Learned estimates of DFT results for known or invented materials (not calculations).

We ran ML-r2SCAN+rVV10 with HSE06 band edges on the RbLuS2(0001)/MgS(100) heterojunction and found that its VBO (RbLuS2 relative to MgS) is 3.43 eV. We ran ML-r2SCAN+rVV10 with HSE06 band edges on P4/nmm WO3(001) on Fm-3m CaF2(110) and found that its VBO (WO3 relative to CaF2) is -0.07 eV. When I-4 ZnAl2Te4(100) on F-43m YPtSb(100) is calculated with ML-r2SCAN+rVV10 with HSE06 band edges, the VBO (ZnAl2Te4 relative to YPtSb) is -1.19 eV. When Fm-3m BaO(100) on P63/mmc MoTe2(0001) is calculated with ML-r2SCAN+rVV10 with HSE06 band edges, the VBO (BaO relative to MoTe2) is 0.12 eV. We ran ML-r2SCAN+rVV10 with HSE06 band edges on the MgCl2(0001)/AgInS2(101) heterojunction and found that its VBO (MgCl2 relative to AgInS2) is -2.80 eV. When the LaOBr(001)/Cu2ZnSnS4(001) heterojunction is calculated with ML-r2SCAN+rVV10 with HSE06 band edges, the VBO (LaOBr relative to Cu2ZnSnS4) is -2.50 eV. We ran ML-r2SCAN+rVV10 with HSE06 band edges on the LaSF(001)/SrSiO3(10-1) heterojunction and found that its VBO (LaSF relative to SrSiO3) is 1.93 eV. We ran ML-r2SCAN+rVV10 with HSE06 band edges on Fm-3m Li3Sb(110) on C2/m Ga2O3(100) and found that its VBO (Li3Sb relative to Ga2O3) is 4.13 eV. When the SrTe(100)/Ca2SnO4(010) heterojunction, fit 2 is calculated with ML-r2SCAN+rVV10 with HSE06 band edges, the VBO (SrTe relative to Ca2SnO4) is 2.50 eV. We ran ML-r2SCAN+rVV10 with HSE06 band edges on the LiO(10-10)/BaSrTi2O6(110) [perovskite (100)] heterojunction and found that its VBO (LiO relative to BaSrTi2O6) is 0.53 eV. When the SiO2(100) [I-42d]/CaZrO3(100) heterojunction is calculated with ML-r2SCAN+rVV10 with HSE06 band edges, the VBO (SiO2 relative to CaZrO3) is -1.41 eV. We ran ML-r2SCAN+rVV10 with HSE06 band edges on P4/nmm BiOI(001) on Pca21 Bi2MoO6(110) and found that its VBO (BiOI relative to Bi2MoO6) is -0.20 eV. We ran ML-r2SCAN+rVV10 with HSE06 band edges on the K2HgO2(001)/NdB3O6(10-1) heterojunction (remark: 4f levels left out) and found that its VBO (K2HgO2 relative to NdB3O6) is 1.95 eV. We ran ML-r2SCAN+rVV10 with HSE06 band edges on the Cu2MgSiSe4(010)/GdAlO3(110) heterojunction (remark: 4f levels left out) and found that its VBO (Cu2MgSiSe4 relative to GdAlO3) is 2.74 eV. We ran ML-r2SCAN+rVV10 with HSE06 band edges on the Zn2V2O7(110)/ZrGeO4(001) heterojunction and found that its VBO (Zn2V2O7 relative to ZrGeO4) is 0.47 eV. We ran ML-r2SCAN+rVV10 with HSE06 band edges on the BP(111)B/ZnAl2S4(100) heterojunction and found that its VBO (BP relative to ZnAl2S4) is 1.72 eV. When the WSe2(0001)/ScCl3(0001) heterojunction is calculated with ML-r2SCAN+rVV10 with HSE06 band edges, the VBO (WSe2 relative to ScCl3) is 3.85 eV. When the BaZnO2(10-10)/LiCoO2(0001) heterojunction is calculated with ML-r2SCAN+rVV10 with HSE06 band edges, the VBO (BaZnO2 relative to LiCoO2) is 0.16 eV. When the AgAuF4(110)/CsICl2(01-12) heterojunction is calculated with ML-r2SCAN+rVV10 with HSE06 band edges, the VBO (AgAuF4 relative to CsICl2) is -0.30 eV. When the Na2S(111)/cubic C(100) heterojunction is calculated with ML-r2SCAN+rVV10 with HSE06 band edges, the VBO (Na2S relative to C) is 0.75 eV. We ran ML-r2SCAN+rVV10 with HSE06 band edges on P-3m1 HfS2(0001) on Pmmm KAuO2(011) and found that its VBO (HfS2 relative to KAuO2) is -0.34 eV. We ran ML-r2SCAN+rVV10 with HSE06 band edges on the CaCl2(010)/polar orthorhombic ZrO2(110) heterojunction and found that its VBO (CaCl2 relative to ZrO2) is 0.15 eV. When Fm-3m NaF(100) on P42/mnm MgTa2O6(100) is calculated with ML-r2SCAN+rVV10 with HSE06 band edges, the VBO (NaF relative to MgTa2O6) is -1.47 eV. When the Mg3Sb2(10-11)/MgGeO3(110) heterojunction is calculated with ML-r2SCAN+rVV10 with HSE06 band edges, the VBO (Mg3Sb2 relative to MgGeO3) is 4.48 eV.